These calculated values have been blurred a little, so none is exact

wurtzite GaN, C on Ga's site next to In on Ga's site | approximate HSE06 | transition level below conduction band (+1/0): -0.24 eV
β-Ga2O3 (C2/m), Al on Ga's site next to Be on Ga's site | approximate HSE06 | +1/0 thermodynamic level below the CBM: 2.92 eV
InGaZnO4 (P2/m), F_i-F_i complex, an ordered alloy | approximate HSE06 | transition level below conduction band (0/-2): 0.94 eV
bulk 2H-WSe2, complex of N on the Se site and substitutional N on the Se sublattice | approximate HSE06 (remark: N_Se–N_Se(-1) has its parts in two layers; N_Se–N_Se(-2) has its parts in two layers) | transition level below conduction band (-1/-2): 0.75 eV
silicon, Si vacancy beside a V_Si vacancy | approximate HSE06 | depth of the -1/-2 level below the CBM: 0.3 eV
cubic CdTe, P_Te substitutional defect immediately neighbouring a single Cd vacancy | approximate HSE06 (remark: the host may rearrange around P_Te–v_Cd(+1); the host may rearrange around P_Te–v_Cd(-1); P_Te–v_Cd can rearrange into a lower defect) | transition level below conduction band (+1/-1): 0.41 eV
monoclinic ZrO2, Al on Zr's site next to Ta on Zr's site | approximate HSE06 | charge transition level (+1/0) below the conduction band minimum: 4.25 eV